Surrogate-model predictions

Within surrogate HSE06, Mg replacing Si paired with Be replacing Si in alpha-quartz silicon dioxide (P3221, #154) (remark: shallow levels aren't counted) is found to have a donor level (+/0) above E_v of 0.82 eV.

Within ML-HSE06, interstitial Mn paired with Li replacing Zn in zinc(II) oxide (remark: shallow levels aren't counted) is found to have a donor level (+/0) above E_v of 2.22 eV.

Within ML-predicted HSE06, interstitial Cr paired with S replacing Si in 4H-silicon carbide (P63mc, #186) (remark: shallow levels aren't counted) is found to have a double donor level (2+/+) below E_c of 1.72 eV.

Within surrogate HSE06, Fe replacing Hf paired with C replacing Zr in HZO (Pc, #7) (long-range-ordered alloy) is found to have a binding energy of the complex (Fermi level at the conduction band minimum, positive means attraction) of -0.86 eV.